Surrogate-model predictions for known or invented materials (not simulated directly)

| formula | functional | remark | ε(0) |
|---|---|---|---|
| melt-quenched amorphous Ga2O3-P2O5-ZnO (molar ratio 46.7:17.2:36.1) | ML-r²SCAN | a learned potential made the glass | 9 |